None of the values below was calculated or measured; each is a machine-learned estimate of what the named method would yield. Some random noise has been added.

Result for the Bi–Li complex (Bi(Ge)–Liᵢ) in diamond-cubic germanium, ML-estimated HSE06 level, pairing energy (neutral pair from neutral constituents, positive means attraction): 0.1 eV.
Note on Pt on Ga's site next to Ti on Ga's site in zinc-blende GaAs (F-43m): pairing energy (isolated defects minus complex) for neutral pair from neutral constituents with ML-estimated HSE06 is about 0.7 eV.
Within ML-estimated HSE06, the complex binding energy (> 0 is attractive) for neutral pair from neutral constituents for a pair made of a Mo-on-Ti substitution and the F interstitial (Mo_Ti–F_i) in tetragonal strontium titanium trioxide (I4/mcm, no. 140) comes to 1.7 eV.
Result for a substitutional Sn atom placed at the Cu3Se2-on-silicon (001) interface (remark: an idealized interface), ML-estimated r²SCAN level, best-site segregation energy (interface minus semiconductor interior): -0.3 eV.
Note that the ML-estimated r²SCAN interface segregation energy (referenced to the dopant inside the semiconductor, negative if the best interface site attracts it) for zirconium disilicide (C49) on SiGe (001) with interstitial Zn at the interface (remark: an idealized interface) is -2.03 eV.
Within the ML-estimated r²SCAN+rVV10 approximation, the work of separation (relaxed, with the impurity staying on whichever surface gives the lower energy) for the ruthenium (0001)/BaO-terminated barium zirconate (001) boundary decorated with 3.8e14 atoms/cm² of H (remark: this method failed a lab check: a work of adhesion's change between two substrates) takes the value 1.0 J/m^2.
[ML-estimated r²SCAN] The relaxed separation work (lower of the values for leaving the impurity on the film or on the substrate) for the tungsten (110)/Sr-terminated SrVO3 (001) stack with a sheet density of 2.3e14 Cl atoms per cm² between the layers (remark: not checked against measurements) is 0.4 J/m^2.
We report the ML-estimated r²SCAN segregation energy for Bi occupying one Si site placed at the Ni3Ge-on-SiGe (001) interface (remark: an idealized interface) as about -1.2 eV.
What does ML-estimated r²SCAN give for the impurity-modified work of separation of the interface between gold (001) and Al-terminated Nb2AlC (0001) containing 8.0 Si atoms per square nanometre (remark: not checked against measurements)? about 1.9 J/m^2.
The table lists the ML-estimated HSE06 binding energy of the complex for neutral pair from neutral constituents (> 0 is attractive) for a defect pair of an interstitial Cr atom and a Na-on-In substitution (Crᵢ–Na_{In}) in CuAu-I ordered In₀.₅Ga₀.₅As (P-4m2, an ordered alloy) as 1.76 eV.
Density functional theory with ML-estimated HSE06 puts the complex binding energy (neutral pair from neutral constituents, positive = bound) for a substitutional bromine dopant next to ruthenium in an interstitial position (Br_Ge–Ruᵢ) in germanium at 1.9 eV.
For an interstitial Zr atom at the boundary between germanium (110) and a film of HfGe (FeB type) (remark: an idealized interface), the ML-estimated r²SCAN dopant segregation energy (positive if the dopant prefers the semiconductor interior to every interface site) is -2.3 eV.
The ML-estimated HSE06 number for the binding energy Eb (neutral pair from neutral constituents, isolated defects minus complex) of a vacancy of As next to interstitial Na in zinc-blende AlAs (F-43m) is 2.0 eV.
Evaluating the relaxed work of separation (cost per unit area of detaching the film, with the impurity on the more favourable face) for nickel (001) in contact with tetragonal zirconia-structured zirconia (101) across an interface containing Mg at a dose of 1.3e15 cm^-2 (remark: this method failed a lab check: a work of adhesion's change between two substrates) with ML-estimated r²SCAN+rVV10 gives about 1.2 J/m^2.
